These calculated values have been blurred a little, so none is exact

Q: What does approximate HSE06 give for the complex formed by a C atom occupying an O lattice site and an Y atom occupying an Al lattice site in α-Al₂O₃ (No. 167) (remark: C_O–Y_Al(+4) may not be converged; the host may rearrange around C_O–Y_Al(+4))?
A: The E(4+/3+) - E_VBM is 1.96 eV.

Q: What does approximate HSE06 give for the complex formed by a Nb atom occupying a Zr lattice site and an interstitial H atom in monoclinic ZrO₂?
A: The E(0/-) - E_VBM is 4.63 eV.